# Machine-learning estimates for known or invented materials (not first-principles results)

We ran ML-DFT-r2SCAN on Co2ZnP (P21/c) and found that its interband ε2 (1.5 eV) is 27.
We ran ML-DFT-r2SCAN on SrMo2Ga2 (Fddd) and found that its interband ε2 (1.5 eV) is 21.
When SnPd2Al9 (I41/amd) is calculated with ML-DFT-r2SCAN, the interband ε2 (1.5 eV) is 48.
We ran ML-DFT-r2SCAN on Ca2Zr10Cr7Fe (P-6m2) and found that its interband ε2 (1.5 eV) is 27.
When SiMgPd2Al2 (P-3m1) is calculated with ML-DFT-r2SCAN, the interband ε2 (1.5 eV) is 18.
We ran ML-DFT-r2SCAN on HfTiRuGa (P4mm) and found that its interband ε2 (1.5 eV) is 30.
We ran ML-DFT-r2SCAN on W2Pt (Cmcm) and found that its interband ε2 (1.5 eV) is 35.
We ran ML-DFT-r2SCAN on LaPd2GaSi (P4/nmm) and found that its interband ε2 (1.5 eV) is 15.
When Tm5In3Pd18Pt3Au9 (P-4m2) is calculated with ML-DFT-r2SCAN, the interband ε2 (1.5 eV) is 25.
When Ba2Mg5Pb3 (P-4m2) is calculated with ML-DFT-r2SCAN, the interband ε2 (1.5 eV) is 22.
When CaNi2RhGa4 (R-3m) is calculated with ML-DFT-r2SCAN, the interband ε2 (1.5 eV) is 19.
We ran ML-DFT-r2SCAN on Sr2Pd2Sn (C2/c) and found that its interband ε2 (1.5 eV) is 20.